| Crystal | Space group | Functional | Plasma frequency [eV] |
|---|---|---|---|
| BaSrMn15Cu2As16 | P-3m1 | ML-DFT (r2SCAN) | 2.41 |